Q: What does ML-RPBE give for a (11-20)-oriented Hf4YN3 surface (P6_3/mmc)?
A: The C adsorption energy (RPBE) is 1.1 eV.